Machine-learning estimates for possibly hypothetical materials (not simulated directly):

Y3FeRuCu4Ge6 in F222, (133)-oriented surface by ML-RPBE => DFT-RPBE adsorption energy E_ads of C 2.71 eV
Tb4GeNi3 in Pmm2, (001)-oriented surface by ML-DFT (r2SCAN) => DFT-r2SCAN adsorption energy of atomic hydrogen -0.74 eV
AlMo2 in Fd-3m, (311) surface by an ML model of the study of adsorption in HSE06+D4 (starting from r2SCAN's structures) => Cl adsorption energy (HSE06+D4) -2.34 eV
Sc3SbN4 in R-3m, (0001) surface by ML-DFT (r2SCAN) => E_ads of NH3 (r2SCAN) -0.76 eV
TaAu6In5 in Cmmm, (100)-oriented surface by ML-RPBE => DFT-RPBE adsorption energy E_ads of O 0.03 eV
Pb2AgAu in R3m, (0001)-oriented surface by ML-RPBE => DFT-RPBE adsorption energy E_ads of O 1.35 eV
TiRh3In2 in P-3m1, (0001)-oriented surface by an ML model of the study of adsorption in HSE06+D4 (starting from r2SCAN's structures) => S adsorption energy (HSE06+D4) -1.08 eV
NaMn5S8 in P1, (01-1)-oriented surface by an ML model of the study of adsorption in HSE06 (starting from r2SCAN's structures) => hydrogen adsorption energy calculated with the HSE06 hybrid functional -0.24 eV